crystal  space group  case  functional  remark  result
WO$_3$-HfO$_2$ glass (37 mol% HfO$_2$, balance WO$_3$)  -  -  ML-r²SCAN  a learned potential made the glass  static k value 11.3
Se$_{41}$Ge$_{38}$Te$_{21}$ glass  -  -  ML-r2SCAN+rVV10  a learned potential made the glass  energy of formation from the elements -0.10 eV/atom
ScRu on amorphous HfO2  -  -  ML-r²SCAN  a learned potential made the glass; this method failed a lab check  gate electrode EWF 3.57 eV
largely disordered Be on amorphous ZrO2 with 4.5 O/nm² between them  -  -  ML-r²SCAN  a learned potential made the glass  W$_{sep}$ (unrelaxed) 3.46 J/m^2
a-SiO$_2$/a-HfO$_2$ (oxide layer: 50% Pm + 50% Ti, 10.9×10¹⁴ cations/cm²)  -  -  ML-r²SCAN  a learned potential made the glass; this method failed a lab check; the HfO2 is largely crystalline  ΔV$_T$ -0.282 V
K$_{13}$I$_{17}$  #5  -  ML-r2SCAN+D4  -  total (electronic + ionic) dielectric constant 6.44
amorphous Nb55Hf25Si20 oxynitride with 43% N  -  -  ML-r2SCAN+rVV10  a learned potential made the glass  ρ 5.95 g/cc
Cs4PbF6  R-3c  -  ML-r²SCAN  -  predicted band gap E$_g$ 5.13 eV
GaP$_{0.0625}$As$_{0.9375}$/Zn$_{0.3125}$Mg$_{0.6875}$S$_{0.625}$Se$_{0.375}$ heterojunction, pseudomorphic on ZnSe(001)  -  -  ML-HSE06 with spin–orbit coupling  this method failed a lab check  E$_v$(first layer) - E$_v$(second layer) 1.85 eV
HfO$_2$-SrO glass (40 mol% SrO, balance HfO$_2$)  -  -  ML-r2SCAN+rVV10  a learned potential made the glass  Young's modulus E 95 GPa
Sc$_6$GeS$_{10}$  #15  neutral V$_{S}$ center, S-rich conditions  ML-r²SCAN  -  E$_f$ 3.70 eV
Rb$_2$KVCl$_6$  #12  (010) surface, from the bulk band edges  ML-r2SCAN+U  -  ionization potential (IP) 6.12 eV